Within ML-r²SCAN+rVV10, R-3m As(0001) on P63/mmc BN(0001) (remark: this method failed a lab check) is found to have a separation work of 0.31 J/m2.